Formula, Space group, Functional, Shear modulus G [GPa]
BaGe3, I-43m, ML-PBEsol, 28.0
Rb₄P₂₁I, #63, ML-r2SCAN+rVV10, 11.3
Y₂BTe, #173, ML-r²SCAN, 44.6
Nb15Te3Se2S9O6, P21/m, ML-r²SCAN, 39.2
Mg₂PtZn₃, #166, ML-r²SCAN, 62
Ba₁₂Ca₁₂MnNi₇O₃₂, #221, ML-r2SCAN+U, 56
Hf₇VZn₇CuNi₈, #123, ML-r²SCAN, 51
Cu2In2Se3S, C2, ML-r²SCAN, 24.6
LaRhPdP₂, #129, ML-r²SCAN, 66
Cu₂CdBaTe₄, #82, ML-r²SCAN, 10.3
MgSbAs₉O₂₄, #2, ML-r2SCAN+rVV10, 42.0
Sr2ScZrN4, P321, ML-r²SCAN, 63